A fitted model's guesses for real and hypothetical materials (not first-principles results)

Task: estimate the ML-r²SCAN result for amorphous Sn0.58In0.22Ti0.2O1.89 (remark: a learned potential made the glass).
Answer: static relative permittivity εr 16.6

Q: What does an ML model of the study of adsorption in HSE06 (starting from r2SCAN's structures) give for the (10-11) surface of IrAu11Bi6Sb12Te6 (space group P-3)?
A: The F adsorption energy (HSE06) is -0.06 eV.

Q: What does ML-r²SCAN give for Ba2ZnNiPPt7 (space group Pm, no. 6)?
A: The bulk modulus B is 127 GPa.

Q: What does ML-r2SCAN+rVV10 give for Rb7TlInGeTe6 (space group R-3m, no. 166)?
A: The effective mass of electrons is 1.15 m₀.

Task: estimate the ML-r²SCAN result for PoGe8Ir3O24 (space group I4/mmm, no. 139).
Answer: estimated band gap Eg 0.00 eV

Q: What does ML-r2SCAN+rVV10 with HSE06 band edges give for Mg on Te's site in Te2O3F2 (space group P-1) (remark: further charges may be stable)?
A: The (0/−) CTL above the VBM is 1.33 eV.

Task: estimate the ML-r2SCAN+rVV10 result for Rb2BaGeTe4 (space group P1).
Answer: estimated band gap Eg 1.20 eV

Q: What does ML-r2SCAN+rVV10 give for Co2MnSi(111) [Fm-3m] deposited on GaN(11-20) [P6_3mc] (remark: this method failed a lab check)?
A: The work of separation is 2.76 J m⁻².

Q: What does ML-r2SCAN+rVV10 with HSE06 band edges give for P63/m Sr3GaN3(0001) on Pnma CaH2(001)?
A: The Ev(Sr3GaN3) - Ev(CaH2) is 0.79 eV.

Task: estimate the ML-r2SCAN+rVV10 result for the In(101)/ML ZrNCl contact.
Answer: unrelaxed W_sep 0.32 J m⁻²

Q: What does ML-r²SCAN give for Ta4Re2Te (space group Fd-3m, no. 227)?
A: The bulk modulus B is 221 GPa.

Q: What does ML-r2SCAN+rVV10 give for amorphous Si67Y26Al7 oxynitride with 19% N (remark: a learned potential made the glass)?
A: The elastic modulus is 105 GPa.

Task: estimate the ML-r²SCAN result for Ca4HfGeO8 (space group Pmm2, no. 25).
Answer: modulus of rigidity (G) 61 GPa

Q: What does ML-r2SCAN with HSE06 band edges give for a PdSn4 contact on In2AsP(001) (remark: this method failed a lab check)?
A: The electron barrier height is -0.01 eV.

Q: What does ML-r²SCAN give for amorphous Co0.72Ca0.07B0.21 (remark: a learned potential made the glass; the modulus is about 15% above a fully relaxed glass's)?
A: The elastic modulus is 142 GPa.

Q: What does ML-r2SCAN+rVV10 give for amorphous N69H31 at 2.206 g/cm³ (remark: a learned potential made the glass)?
A: The elastic modulus is 137 GPa.

Task: estimate the ML-r²SCAN result for Ta3Mn16Ag9W4 (space group P-1, no. 2).
Answer: ΔHf 0.13 eV atom⁻¹

Task: estimate the ML-r2SCAN+rVV10 result for In3S (space group R-3m, no. 166).
Answer: ΔHf -0.32 eV atom⁻¹

Task: estimate the ML-r2SCAN+rVV10 result for the ZrN(100)/ML MoSi2N4 contact.
Answer: unrelaxed W_sep 0.74 J m⁻²

Q: What does ML-r²SCAN give for Pr4OsTl (space group F-43m, no. 216)?
A: The ΔHf is -0.27 eV atom⁻¹.

Q: What does ML-r2SCAN+rVV10 with HSE06 band edges give for I41/amd YSi2(001) on Fddd Sc2S3(111) (remark: this method failed a lab check)?
A: The electron barrier height is 0.30 eV.

Q: What does ML-r2SCAN+rVV10 give for a neutral Cl vacancy in C10H12Cl2NiN4O2 (space group P-1) (Cl-rich)?
A: The E_f is 3.15 eV.

Task: estimate the ML-r²SCAN result for ordered Hg0.5Cd0.5S (space group Pnma, no. 62) (remark: without LO-TO splitting).
Answer: highest-frequency Γ mode without LO–TO splitting 333 cm^-1

Q: What does an ML model of a dielectric-dependent hybrid + spin-orbit coupling give for the β-(Al0.75Ga0.25)2O3/β-Ga2O3 heterojunction, (010) orientation, at the in-plane lattice constant of β-Al1.25In0.25Ga0.5O3 (remark: this method failed a lab check)?
A: The Ec(β-Ga2O3) - Ec(β-Al1.5Ga0.5O3) is -1.52 eV.